These calculated values have been blurred a little, so none is exact

- α-Al2O3 (R-3c), Si_Al-Ti_Al pair: approximate HSE06 +1/0 level relative to the VBM 6.18 eV
- α-quartz SiO2, nearest-neighbour configuration of C occupying one O site and Mg on the Si sublattice: approximate HSE06 (remark: C_O–Mg_Si(+1) may not be converged) location of ε(+1/0) above the valence band edge 4.36 eV
- litharge-type SnO, interstitial Ta atom, q = +2, unpaired electrons: 1: approximate HSE06 (remark: r2SCAN's barrier changed by +0.33 eV from the smaller supercell to the larger, so it may not be converged in the cell's size; In r2SCAN a form with the displaced host atom further from the guest, or the host further rearranged, lies up to 0.5 eV below the lowest compact form) kinetic barrier to long-range diffusion (within the (0 0 1) plane) 2.33 eV
- β-Ga2O3, O interstitial beside an O atom at an interstitial site: approximate HSE06 (remark: O_i–O_i(-4) may not be converged) energy lowering upon pairing, O_i(-2) + O_i(-2) → O_i–O_i(-4) -0.46 eV
- AlAs (F-43m), Ni in interstitial configuration in charge state 0, zinc-blende: approximate r2SCAN diffusion barrier (in all three dimensions) 0.44 eV
- SiC, interstitial Ti atoms, q = +4, 3C: approximate HSE06 migration barrier (in all three dimensions) 3.39 eV
- wurtzite ZnO, interstitial vanadium diffusion, 3+ charge state, unpaired electrons: 2: approximate r2SCAN meta-GGA (remark: In r2SCAN a form with the displaced host atom further from the guest, or the host further rearranged, lies up to 0.3 eV below the lowest compact form) E_mig for 3D diffusion 1.08 eV
- monoclinic HfO2 (P21/c), substitutional C on the O site directly beside one Nb atom in place of a host Hf atom: approximate HSE06 (remark: C_O–Nb_Hf(+5) may not be converged) ε(+5/+4) above the valence band maximum 2 eV
- diamond cubic Si, C_Si-Co_i complex: approximate HSE06 complex binding energy, C_Si(0) + Co_i(+1) → C_Si–Co_i(+1) -0.15 eV
- orthorhombic Si2N2O, -1 state of H_i: approximate HSE06 migration barrier (along [0 1 0]) 0.57 eV
- rock-salt MgO, N in place of one O atom paired with a H_i interstitial: approximate HSE06 binding energy (positive if they attract) (Fermi level at mid-gap) 2.57 eV
- wurtzite AlN, B_Al-Be_Al pair: approximate HSE06 (remark: the host may rearrange around B_Al–Be_Al(+1)) energy released by the reaction B_Al(+1) + Be_Al(0) → B_Al–Be_Al(+1) 0.44 eV
- β-Si3N4, Hf-on-Si substitution and Hf at a site normally held by Si side by side: approximate HSE06 (remark: some electrons of Hf_Si–Hf_Si(-3) may be the host's own; some electrons of Hf_Si(-2) may be the host's own) pair binding energy at total charge -3 0.38 eV
- GaSb (F-43m), vacancy-mediated Fe diffusion, zinc-blende, on Ga's site, paired with a vacancy of Ga, charge -3, unpaired electrons: 5: approximate r2SCAN energy barrier for diffusion (excluding formation) (in all three dimensions) 1.64 eV
- HfZrO4 (Pc), nearest-neighbor pair of a La_Hf substitution and Al substituting for Zr, an ordered alloy: approximate HSE06 (remark: the host may rearrange around Al_Zr–La_Hf(0)) pair binding energy at total charge 0 1.21 eV
- diamond (C), O substituting for C directly beside B occupying one C site: approximate HSE06 binding energy (positive if they attract) (Fermi level at the valence band's top) 3.43 eV
- rutile TiO2 (P42/mnm), Ga_Ti-Nb_Ti complex: approximate HSE06 (remark: sensitive to the host's soft mode) binding energy when E_F lies at the host's own trapped hole's level -0.09 eV
- monoclinic ZrO2 (P21/c), nearest-neighbour pair of a single H interstitial and one Al atom in place of a host Zr atom: approximate HSE06 binding energy (Fermi level at the conduction band's bottom) 0.05 eV
- BN (F-43m), one C atom in place of a host B atom and S on the N sublattice side by side: approximate HSE06 (remark: C_B–S_N can rearrange into a lower defect) position of the +2/+1 level above the VBM 4.17 eV